{"compound": "MoCuO₄", "space_group": "C2/c, #15", "method": "ML-r²SCAN shifted to the HSE06 gap", "energy at which direct absorption first reaches 1 per micrometre [eV]": 3.56}
{"compound": "P5Ir", "space_group": "C2/m", "method": "ML-DFT-r2SCAN", "bandgap calculated with spin–orbit coupling (SOC) [eV]": 0.26}
{"compound": "La3Zn2Sc", "space_group": "Cmmm", "method": "ML-DFT-r2SCAN", "ε_2 at 1 eV excluding the intraband (Drude) term": 41.2}
{"compound": "Sn₄AuIr₃Ca₂", "space_group": "P4̄m2, #115", "method": "ML-DFT-r2SCAN", "largest principal value of ω_p [eV]": 4.47}
{"compound": "Zn₃YN₃", "space_group": "P6₃/mmc, #194", "system": "Hᵢ defect", "method": "ML-DD-RSH-CAM", "remark": "further charges may be stable", "donor ionization energy (1+/0) [eV]": 0.05}
{"compound": "C₁₆H₆O₁₀Zr₂", "space_group": "I4₁22, #98", "method": "ML-r²SCAN+rVV10 shifted to the HSE06 gap", "ordinary refractive index at 589 nm": 1.77}
{"compound": "Ca₃Sb₂Te₂S₄", "space_group": "R3̄m, #166", "method": "ML-r²SCAN+rVV10 and r²SCAN", "Fröhlich α (holes)": 2.00}
{"compound": "AlMo₂B₃O₉", "space_group": "C2/c, #15", "method": "ML-r²SCAN+U", "magnon bandwidth [meV]": 18.0}
{"compound": "Cu₅LaSi₇", "space_group": "Imm2, #44", "method": "ML-DFT-r2SCAN", "fraction of incident sunlight absorbed by an opaque specimen [%]": 36.0}
{"compound": "Fe₂Mo₂Ti", "space_group": "Cmcm, #63", "method": "ML-DFT-r2SCAN", "P(E_F) [%]": 2}
{"compound": "ScAgAl2", "space_group": "P4/mmm", "method": "ML-DFT-r2SCAN", "lowest unscreened intraband plasma energy over electric-field directions [eV]": 5.52}
{"compound": "Y₆SiTe₂S₃", "space_group": "C2/m, #12", "method": "ML-DFT-r2SCAN", "elastic constant C44 [GPa]": 69.5}
{"compound": "Zn₆CuNi₂", "space_group": "P3̄m1, #164", "method": "ML-DFT-r2SCAN", "ε_2 at 5 eV excluding the intraband (Drude) term": 7.10}
{"compound": "monoclinic As₂Se₃ (010) with a body-centered cubic Li (110) overlayer", "method": "ML-r²SCAN+rVV10", "shortest interatomic distance across the interface [angstrom]": 2.37}
{"compound": "LaAgC2Al", "space_group": "I-4m2", "method": "ML-DFT-r2SCAN", "real part of the dielectric function at 633 nm": 2.0}
{"compound": "Zn₂HgO₃", "space_group": "Immm, #71", "method": "ML-DFT-r2SCAN", "frequency of the highest longitudinal optical (LO) mode at the Γ point [1/cm]": 549}
{"compound": "Ca2VSiAg2Te6", "space_group": "Cmm2", "method": "ML-r²SCAN+rVV10", "average phonon wavenumber [1/cm]": 126}
{"compound": "Sn₃Rh₄Mg₂Sb", "space_group": "P4̄m2, #115", "method": "ML-DFT-r2SCAN", "spectral reflectance R(λ) at 550 nm [%]": 52.6}
{"compound": "Ga₂O₅Se", "space_group": "P1, #1", "method": "ML-DFT-r2SCAN", "max. energy harvesting FoM [GPa]": 6.21}
{"compound": "Lu₅BS₉", "space_group": "P1̄, #2", "system": "Lu(B) defect, defect formation energy minimized over growth conditions", "method": "ML-r²SCAN with HSE06 band edges", "remark": "further charges may be stable", "formation energy at the VBM for charge state +2 [eV]": 0.92}
{"compound": "V₃YSr₈O₁₆", "space_group": "P4/m, #83", "method": "ML-r²SCAN+U", "Debye temperature θ_D from the average phonon frequency [K]": 564}
{"compound": "LaTh2Mn3C6", "space_group": "P3", "system": "neutral Mn vacancy", "method": "ML-DFT-r2SCAN", "net magnetic moment of the vacancy supercell relative to the pristine supercell [Bohr magnetons]": 2.071}
{"compound": "Pm-3m ScPt(110) on Fm-3m Na2S(110)", "method": "ML-r²SCAN+rVV10", "interface dipole potential step ΔV [eV]": 1.38}
{"compound": "KRb7Np4Br3F21", "space_group": "P4/mmm", "method": "ML-r²SCAN+U shifted to the HSE06 gap", "refractive index at 589 nm": 1.53}
{"compound": "Ag₂VP₂", "space_group": "C2/m, #12", "method": "ML-r²SCAN+rVV10", "maximum atomic magnetic moment μ_max [Bohr magnetons]": 0.84}
{"compound": "CsTlSe2", "space_group": "R-3m", "system": "at 300 K", "method": "ML-DFT-r2SCAN", "frequency ω at which the normalized cumulative κ_L reaches 50% [1/cm]": 34.4}
{"compound": "CaK₄H₆", "space_group": "Cmcm, #63", "method": "ML-DFT-r2SCAN", "electron effective mass m_e* along the c direction [m₀]": 1.12}
{"compound": "Ca₂Sr₃Mg₃Na₂B₆N₁₂", "space_group": "R3̄m, #166", "method": "ML-DFT-HSE06", "ρ [g/cc]": 3.00}
{"compound": "Mg₃K₂S₄", "space_group": "P2/c, #13", "method": "ML-r²SCAN+rVV10 and r²SCAN", "polaronic binding energy of a hole [meV]": 153}
{"compound": "Al₃CuMn₂", "space_group": "P4/mmm, #123", "method": "ML-DFT-r2SCAN", "K/G": 1.40}
{"compound": "InHg₂CuS₄", "space_group": "I4̄, #82", "system": "neutral V(Hg) defect, mercury chemical potential at its upper limit", "method": "ML-DFT-r2SCAN", "unrelaxed E_form [eV]": 1.80}
{"compound": "glassy Ta₀.₅₃Sr₀.₂₈Ba₀.₁₂Te₀.₀₇O₁.₈₆₅", "method": "ML-r²SCAN+rVV10", "remark": "a learned potential made the glass", "mean bond distance [angstrom]": 2.295}